Source of all values: a machine-learned model estimating the named method's output, not calculations or measurements. Some random noise has been added.

Q: What is the estimated r2SCAN meta-GGA dopant segregation energy for a single Ni interstitial at the plane of contact between Ni₃Ge and Si(100) (remark: an idealized interface)? A: about -1.91 eV.
For Sb on a host lattice site where YSi meets SiGe(100) (remark: an idealized interface), we find the estimated r2SCAN meta-GGA minimum segregation energy (interface minus semiconductor interior, at the most favourable site) to be about -1.04 eV.
According to estimated r2SCAN meta-GGA, the dopant segregation energy (best interface site relative to the semiconductor interior, negative if the interface is preferred) for Fe at an interstitial site at the interface of Si(111) with an overlayer of BeAu (remark: an idealized interface) equals -1.6 eV.
Q: What is the estimated r2SCAN meta-GGA bulk-to-interface transfer energy (dopant energy at the best interface site minus that in the semiconductor) for an interface between Sr₅Si₃ and SiGe(100) containing one Ru atom in an interstitial position (remark: an idealized interface)? A: -1.3 eV.
We consider an extra vanadium atom between lattice sites in the interfacial region of V₄As₃/Si(111) (remark: an idealized interface), for which the estimated r2SCAN meta-GGA segregation energy (energy change on moving the dopant from inside the semiconductor to its most stable interface site) is -1.76 eV.
The estimated r2SCAN meta-GGA prediction for the segregation energy (negative when the best interface site is more stable than a site inside the semiconductor) of Zn at a site normally held by Si at the buried interface of YH₂-covered Si(100) (remark: an idealized interface) is -1.65 eV.
Note that the estimated r2SCAN meta-GGA minimum segregation energy (interface minus semiconductor interior, at the most favourable site) for the EuSi₂/Si(110) heterointerface hosting interstitial H (remark: an idealized interface) is about -2.1 eV.
For the minimum segregation energy (interface minus semiconductor interior, at the most favourable site) of the Ca₅Ge₃/SiGe(100) interface with Sc at an interstitial site (remark: an idealized interface), estimated r2SCAN meta-GGA yields -1.5 eV.
Estimated r2SCAN meta-GGA puts the interfacial dopant segregation energy for substitutional Sn at the interface that Si(110) forms with V (remark: an idealized interface) at 0.0 eV.
Entry for C occupying one Ge site in the interfacial region of YGa (relaxed from COD 2310244)/Ge(100) (remark: an idealized interface): estimated r2SCAN meta-GGA segregation energy (final minus initial energy as the dopant leaves the semiconductor interior for the best interface site) = -0.8 eV.
Estimated r2SCAN meta-GGA predicts the segregation energy (dopant energy at the best interface site minus that inside the semiconductor) for an interface between Rh (fcc) and Si(100) containing F at an interstitial site (remark: an idealized interface) to be -1.7 eV.
For the segregation energy (negative when the best interface site is more stable than a site inside the semiconductor) of Zn at a site normally held by Ge at the Ge(100) face beneath a layer of a-Al₀.₈Y₀.₂O₁.₅ (remark: an idealized interface; a learned potential made the glass), estimated r2SCAN meta-GGA yields about 0.03 eV.
Entry for Nb₃Ge on Si(111) with one W atom in an interstitial position at the interface (remark: an idealized interface): estimated r2SCAN meta-GGA segregation energy (minimum dopant energy over interface sites minus its energy within the semiconductor) = -3.1 eV.
According to estimated r2SCAN meta-GGA, the interfacial segregation energy (energy at the preferred interface site, taking the semiconductor interior as zero) for H at an interstitial site where HfZn₂ meets Si(100) (remark: an idealized interface) equals -1.24 eV.
For a single Pd interstitial at the junction of Ni₂Ga₃ (relaxed from COD 7221118) and Si(100) (remark: an idealized interface), the estimated r2SCAN meta-GGA interfacial segregation energy is -2.5 eV.
